# Predictions of a model fitted to DFT for materials that may not exist (not first-principles results)

With ML-r2SCAN meta-GGA, we obtain for BeNb8Ga7B3O36 [P-3m1] (at 300 K) a lattice thermal conductivity without isotope scattering of 6 W/(m·K).